Approximate values from a learned model (not simulated directly).

Q: What does ML-DFT-r2SCAN give for ZnSb₂SnO₆ (space group R3, No. 146)?
A: The largest harvesting figure is 25.99 GPa.

Q: What does ML-DFT-r2SCAN give for HgGa2Se4 (space group I-4)?
A: The largest harvesting figure is 0.67 GPa.